Learned estimates of DFT results for real and hypothetical materials:

Compound & Symmetry & System & Functional & γ$_{surf}$ [J/m²] \\
\hline
Rb2GaSiAs3 & I-42m & (211) surface & ML-r²SCAN & 0.3 \\
MgCu$_6$Zn$_5$ & Cmmm & (021)-oriented surface & ML-r²SCAN & 1.4 \\